Surrogate-model predictions

When a SrCl2 (110) (Fm-3m)/Th3Sb4 (110) (I-43d) junction is calculated with ML-estimated r²SCAN+rVV10, the work of separation is 0.6 J/m².